Surrogate-model predictions

formula, method, remark, ideal work of separation [J m⁻²]
I4/mmm ZrH2(101) on Cmcm ZrSi2(001), surrogate r²SCAN+rVV10, -, 2.2
film of Ti3SiC2(10-12) on Hf(10-10), surrogate r²SCAN+rVV10, -, 4
Fm-3m Cu(110) on Cmcm V2B3(010), surrogate r²SCAN+rVV10, -, 3.9
film of YB2(10-11) on MgB4(001), surrogate r²SCAN+rVV10, this method failed a lab check: work of separation, 2.5
film of TaMoN(001) on Co2MnAl(100), surrogate r²SCAN+rVV10, -, 2.9
P-3m1 SrZn2As2(10-11) on P4/nmm LaSF(001), surrogate r²SCAN+rVV10, -, 0.8
film of Nd2O2S(0001) on La2O2S(0001), surrogate r²SCAN+rVV10, -, 2
P4/nmm PrOCl(001) on P4mm BaTiO3(100), surrogate r²SCAN+rVV10, -, 0.7
film of TaGe2(0001) on Ru(0001), surrogate r²SCAN+rVV10, -, 4.4
R-3m PtCoO2(01-12) on Fdd2 Au2O3(110), surrogate r²SCAN+rVV10, this method failed a lab check: work of separation, 1.8
film of Mo(110) on Mo3Ga(110), surrogate r²SCAN+rVV10, -, 5
film of CdSnP2(110) on YPtSb(110), surrogate r²SCAN+rVV10, -, 1.4
Sr(001)/rock salt-type ZrC(110) interface, surrogate r²SCAN+rVV10, "this method has passed no lab check, and failed one on pairs that react", 2.2
film of Hf3Si2(110) on NbIr(101), surrogate r²SCAN+rVV10, -, 4.6
Pnma MoGe2(001) on Pm-3m ThRh3(100), surrogate r²SCAN+rVV10, -, 4.4
F-43m NiMnSb(111) on P4/mmm CoPt(001), surrogate r²SCAN+rVV10, -, 4.1
film of YSi(111) on LaScO3(001), surrogate r²SCAN+rVV10, this method failed a lab check: work of separation, 1.8
film of BaI2(100) on RbLaO2(10-14), surrogate r²SCAN+rVV10, -, 0.3
film of ScB2(11-20) on NbGa3(112), surrogate r²SCAN+rVV10, -, 3.3
Fm-3m Ag(110) on Fm-3m ZrN(100), surrogate r²SCAN+rVV10, -, 1.6
film of Ti3B4(001) on Mg(0001), surrogate r²SCAN+rVV10, -, 1.9
film of TaRuSb(110) on MoO3(100), surrogate r²SCAN+rVV10, -, 2
Pm-3m Ca3PN(110) on Fm-3m Rb2PtCl6(110), surrogate r²SCAN+rVV10, -, 1.1
Pb(111)/Ta-terminated TaN(0001) (ε-TaN type) interface, surrogate r²SCAN+rVV10, "this method has passed no lab check, and failed one on pairs that react", 3.3